According to ML-r2SCAN with HSE06's shift, Hf-Ti-Zr-O glass (cation ratio Hf:Ti:Zr = 75:19:6) (remark: a learned potential made the glass; this method failed a lab check) has a predicted Tauc gap of 4.34 eV.
At the ML-r2SCAN+rVV10 level, the B-terminated molybdenum diboride (0001)/gallium (010) interface (remark: this method failed a lab check) shows a work of separation of 2.29 J/m².
At the ML-r2SCAN+rVV10 level, the (012) surface plane of Al5Sb3Te3 (space group #24) shows an ionization energy of 5.33 eV.
According to ML-r²SCAN, rhombohedral YOCl (at a temperature of 300 K) has an isotopically pure lattice thermal conductivity of 11.3 W/(m K).
At the ML-r²SCAN level, the (32-3) surface of ScZnInFeAu6 (space group P1) shows a work function of 4.48 eV.
At the ML-HSE06+SOC level, In0.25Ga0.75As0.8125P0.1875/Si0.125Ge0.875, pseudomorphic on GaAs(110) (remark: this method failed a lab check) shows a hole barrier from the first layer into the second of -0.47 eV.
At the ML-HSE06 level, Ba2ZrSiO6 (space group Fm-3m) shows a predicted band gap of 5.12 eV.
According to ML-HSE06, Rh(W2O5)(WO4) (space group Cc) has a predicted band gap of 0.13 eV.
At the ML-r²SCAN level, a neutral vacant silver site in Rb2AgP (space group #63) (in the silver-rich limit) shows a defect formation energy of 1.47 eV.
At the ML-r²SCAN level, an isolated Nb solute atom in Mo shows a heat of solution from its element of -0.48 eV.
According to ML-r2SCAN+rVV10, the (10-17) surface plane of BiAs3O9 (space group #166) has a surface energy of 0.81 J/m2.
At the ML-r²SCAN level, Zr3VAg7S6O26 (space group #107) shows an electronic permittivity of 3.64.
At the ML-r²SCAN level, the (001) surface plane of Ba4Ti3S10 (space group #139) shows an ionization energy of 4.10 eV.
According to ML-r2SCAN+rVV10, Se-As-Ge glass (13 at.% As and 4 at.% Ge, balance Se) (remark: a learned potential made the glass) has a formation energy of 0.02 eV/atom.
At the ML-r²SCAN level, TlYNbO2 (space group #139) shows a shear modulus of 45.7 GPa.
According to ML-HSE06, CaLuInO4 (space group Pnma) has a predicted band gap of 4.23 eV.